Approximate values from a learned model.

ML-r2SCAN meta-GGA run on Pd2Ni3Ge2 (P2_1/m) finished: optical reflectivity R at 633 nm = 58 %
ML-r2SCAN+rVV10 with HSE06 band edges run on cubic NaCl(100)/monoclinic Ag2SiS3(001) heterointerface finished: conduction band lineup (NaCl measured from Ag2SiS3) = 2.0 eV
ML-r2SCAN meta-GGA run on Ta2VS6 (P63/mcm) finished: DOS(EF) = 0.29 per eV per atom
ML-r2SCAN meta-GGA run on HfZrRu2 (Fm-3m) finished: ε″(633 nm) = 22
ML-r2SCAN meta-GGA run on Cs3CuTi2O6 (P1) finished: effective e33 along the optimum direction = 0.3 C/m²
ML-r2SCAN meta-GGA run on Sr2RuGa3 (P6_3/mmc) finished: optical reflectivity R at 450 nm = 51 %
ML-r2SCAN+U run on BaGaSn(PO4)3 (R3c), at 300 K finished: frequency ω at which the normalized cumulative κL reaches 50% = 56 cm-1
ML-r2SCAN meta-GGA run on V2CZn (P4/mmm) finished: Fermi-surface rms average of vF = 2.3 ×10⁵ m/s